Learned estimates of DFT results for materials that may not exist (not simulated directly):

Formula & Space group & System & Theory & Remark & Result \\
\hline
monoclinic Li₃NaTa₂O₉ & Pc & - & ML-r2SCAN shifted to the HSE06 gap + SOC & - & birefringence in the long-wavelength limit 0.099 \\
orthorhombic Sr₆MgGa₂ & Immm & - & ML-r2SCAN & - & visible light transmittance of a 10 nm film 46.5 % \\
CuTiS2 & P3m1 & interstitial Cu, in the growth that favours it most & ML-r2SCAN with HSE06 band edges & further charges may be stable & defect formation energy of the 0 charge state for E_F at the valence band edge 1.35 eV \\
cubic AlMo₄Se₈ & F-43m & - & ML-r2SCAN & - & E(VB) − E(VB−1) in the spin channel of the valence-band maximum 0.028 eV \\
orthorhombic YSc₂Cu₆Mn₄ & Immm & - & ML-r2SCAN & - & atomic volume 15.4 A^3/atom \\
Cu₃Au(111) on a scheelite-type PbWO₄(101) substrate & - & - & ML-r2SCAN+rVV10 & this method failed a lab check & work of adhesion (capped at twice the metal surface energy) 0.59 J/m² \\
tetragonal BaCs₂S₂ & I4₁/amd & (101) surface & ML-r2SCAN+rVV10 & - & estimated E_g(surface) 2.21 eV \\
monoclinic LiCr₃S₅ & C2/m & - & ML-r2SCAN & - & spacing of the two lowest conduction bands in the spin channel of the CBM 0.03 eV \\
tetragonal Y₂ZnTe₂Se₂ & P-42₁m & absolute temperature 300 K & ML-r2SCAN & - & Λ_median of heat-carrying phonons 24.6 nm \\
hexagonal LaCoGe & P-62m & - & ML-r2SCAN & - & maximum ρλ over the transport axes 75 ×10⁻¹⁶ Ω m² \\
monoclinic Ag₂MgSnSe₄ & Pc & - & ML-r2SCAN & - & crystal binding energy relative to isolated atoms 3.19 eV/atom \\
monoclinic CsTlF₄ & P2₁ & - & ML-r2SCAN + SOC & - & conduction-band spin splitting 0.0 meV \\